Ca3TiAlGe2N7 (P2_13, cubic) was studied in ML-r²SCAN, where its bulk modulus B equals 118 GPa.

Fe2CoPdRh4 (P4/mmm, tetragonal) was studied in ML-r²SCAN, where its bulk modulus B equals 214 GPa.

Within ML-r²SCAN, MnCo5 (P-3m1, trigonal) is found to have a bulk modulus B of 190 GPa.

Within ML-r²SCAN, La4TaNbGe6Pd8 (P4/mmm) is found to have a bulk modulus B of 119 GPa.

Li4DyLuSi2N6 (P-4, tetragonal) was studied in ML-r²SCAN, where its bulk modulus B equals 127 GPa.

Within ML-r²SCAN+U, Cs3RbFe4O8 (C2, monoclinic) is found to have a bulk modulus B of 50.2 GPa.

Within ML-r²SCAN+rVV10, InAl2P3 (Cc, monoclinic) is found to have a bulk modulus B of 85 GPa.

UW2O6 (P4_2/mnm, tetragonal) was studied in ML-r²SCAN, where its bulk modulus B equals 216 GPa.